Surrogate-model predictions for possibly hypothetical materials (not simulated directly):

ML-r²SCAN with HSE06's shift predicts that a-Ga26Ge45Te29 (remark: a learned potential made the glass; this method failed a lab check) has a predicted Tauc gap of 0.65 eV. ML-r²SCAN with HSE06's shift gives a-(Ta2O5)0.376(ZrO2)0.496(TiO2)0.085(Bi2O3)0.043 (remark: a learned potential made the glass; this method failed a lab check) a predicted Tauc gap of 4.52 eV. ML-r²SCAN with HSE06's shift predicts that a-Ag16Si19Se65 (remark: a learned potential made the glass; this method failed a lab check) has a predicted Tauc gap of 1.46 eV. ML-r²SCAN with HSE06's shift gives a-(GeO2)0.653(HfO2)0.311(Y2O3)0.036 (remark: a learned potential made the glass; this method failed a lab check) a predicted Tauc gap of 4.90 eV. ML-r²SCAN with HSE06's shift gives a-(Ta2O5)0.905(TeO2)0.095 (remark: a learned potential made the glass; this method failed a lab check) a predicted Tauc gap of 4.57 eV. ML-r²SCAN with HSE06's shift gives a-(SiO2)0.53(TeO2)0.47 (remark: a learned potential made the glass; this method failed a lab check) a predicted Tauc gap of 3.83 eV. ML-r²SCAN with HSE06's shift predicts that amorphous Hf81Sc15Y4 oxide (remark: a learned potential made the glass; this method failed a lab check) has a predicted Tauc gap of 5.47 eV. ML-r²SCAN with HSE06's shift predicts that a-Ti31Sb7Te62 (remark: a learned potential made the glass; this method failed a lab check) has a predicted Tauc gap of 1.14 eV. ML-r²SCAN with HSE06's shift predicts that a-(SiO2)0.705(Al2O3)0.098(TiO2)0.139(B2O3)0.058 (remark: a learned potential made the glass; this method failed a lab check) has a predicted Tauc gap of 4.70 eV. ML-r²SCAN with HSE06's shift gives a-Al0.68Si0.32O1.207N0.302 (remark: a learned potential made the glass; this method failed a lab check) a predicted Tauc gap of 5.37 eV. ML-r²SCAN with HSE06's shift gives a-Ti0.77Al0.23O0.58N0.87 (remark: a learned potential made the glass; this method failed a lab check) a predicted Tauc gap of 2.94 eV. ML-r²SCAN with HSE06's shift predicts that amorphous Zr34Hf31S24Al11 oxynitride with 30% N (remark: a learned potential made the glass; this method failed a lab check) has a predicted Tauc gap of 3.62 eV. ML-r²SCAN with HSE06's shift predicts that a-Ge31Se34S35 (remark: a learned potential made the glass; this method failed a lab check) has a predicted Tauc gap of 1.89 eV. ML-r²SCAN with HSE06's shift gives a-As57P20Te23 (remark: a learned potential made the glass; this method failed a lab check) a predicted Tauc gap of 0.64 eV. ML-r²SCAN with HSE06's shift predicts that a-(SnO2)0.601(ZrO2)0.28(HfO2)0.083(In2O3)0.036 (remark: a learned potential made the glass; this method failed a lab check) has a predicted Tauc gap of 3.33 eV. ML-r²SCAN with HSE06's shift gives a-(TiO2)0.913(Al2O3)0.087 (remark: a learned potential made the glass; this method failed a lab check) a predicted Tauc gap of 4.03 eV. ML-r²SCAN with HSE06's shift predicts that amorphous Si48Sc38Al14 oxynitride with 50% N (remark: a learned potential made the glass; this method failed a lab check) has a predicted Tauc gap of 4.24 eV. ML-r²SCAN with HSE06's shift predicts that amorphous Si66Bi25Fe9 oxide (remark: a learned potential made the glass; this method failed a lab check) has a predicted Tauc gap of 4.51 eV. ML-r²SCAN with HSE06's shift gives a-(Y2O3)0.333(SiO2)0.4(TiO2)0.267 (remark: a learned potential made the glass; this method failed a lab check) a predicted Tauc gap of 4.57 eV. ML-r²SCAN with HSE06's shift predicts that a-In51Ge13Se36 (remark: a learned potential made the glass; this method failed a lab check) has a predicted Tauc gap of 0.42 eV. ML-r²SCAN with HSE06's shift gives a-In78P6Te16 (remark: a learned potential made the glass; this method failed a lab check) a predicted Tauc gap of 0.52 eV. ML-r²SCAN with HSE06's shift predicts that a-As37Se63 (remark: a learned potential made the glass; this method failed a lab check) has a predicted Tauc gap of 1.57 eV. ML-r²SCAN with HSE06's shift predicts that a-Zn34Te52Se14 (remark: a learned potential made the glass; this method failed a lab check) has a predicted Tauc gap of 1.07 eV. ML-r²SCAN with HSE06's shift gives a-Ge15Se47S38 (remark: a learned potential made the glass; this method failed a lab check) a predicted Tauc gap of 1.92 eV. ML-r²SCAN with HSE06's shift predicts that a-Zn24Ge43Se33 (remark: a learned potential made the glass; this method failed a lab check) has a predicted Tauc gap of 0.83 eV. ML-r²SCAN with HSE06's shift predicts that a-Sn25Nb24Sb45Se6 (remark: a learned potential made the glass; this method failed a lab check) has a predicted Tauc gap of 1.00 eV. ML-r²SCAN with HSE06's shift predicts that a-(ZrO2)0.67(HfO2)0.16(TiO2)0.17 (remark: a learned potential made the glass; this method failed a lab check) has a predicted Tauc gap of 4.45 eV. ML-r²SCAN with HSE06's shift gives amorphous Al66Ni29Mg5 oxynitride with 41% N (remark: a learned potential made the glass; this method failed a lab check) a predicted Tauc gap of 3.56 eV. ML-r²SCAN with HSE06's shift gives a-(HfO2)0.63(Al2O3)0.301(La2O3)0.068 (remark: a learned potential made the glass; this method failed a lab check) a predicted Tauc gap of 5.77 eV. ML-r²SCAN with HSE06's shift gives amorphous B52Si40Hf8 oxide (remark: a learned potential made the glass; this method failed a lab check) a predicted Tauc gap of 6.95 eV. ML-r²SCAN with HSE06's shift gives a-(HfO2)0.81(La2O3)0.119(Al2O3)0.071 (remark: a learned potential made the glass; this method failed a lab check) a predicted Tauc gap of 5.57 eV. ML-r²SCAN with HSE06's shift gives a-(TiO2)0.61(WO3)0.321(La2O3)0.07 (remark: a learned potential made the glass; this method failed a lab check) a predicted Tauc gap of 4.06 eV.